ML estimates (not calculations):

According to ML-r2SCAN, an isolated W solute atom in Sn (space group I4₁/amd) has a solution energy E_sol (elemental solute reference) of 3.1 eV.
At the ML-r2SCAN level, RuRhPd2 (space group R3m) shows a predicted band gap Eg of 0.0 eV.